Estimates, from a fitted model

ML-estimated bulk modulus K [GPa]
Zn₁₀Fe₀.₂Co₀.₈V₈Rh₁₈ = 208
CaRu2Ge2 = 107
Sc₃Al₀.₃₅Ga₀.₇₅N₁.₈ = 133
NiP₁.₉₂S₀.₀₈O₄ = 62
TaRuO₄ = 254
LaCuAs = 83
K2ZnMo2H8O12 = 24.9
Nb₃NdO₉ = 143